Surrogate-model predictions

estimated HSE06 predicts that migration of the titanium interstitial in ZnS (space group F4̄3m, cubic) (zinc-blende, charge state +2) has a migration barrier of 1.28 eV. estimated r²SCAN gives N migration by the interstitial mechanism in HfO2 (space group P21/c) (monoclinic, charge +3) a migration barrier of 1.84 eV. ML-predicted r²SCAN predicts that migration of the aluminum interstitial in ZrO₂ (space group P2₁/c, monoclinic) (monoclinic, charge state +3) has a migration barrier of 2.24 eV. ML-estimated HSE06 predicts that Fe migration by the interstitial mechanism in SnO (space group P4/nmm) (tetragonal, charge +3) has a migration barrier of 0.75 eV.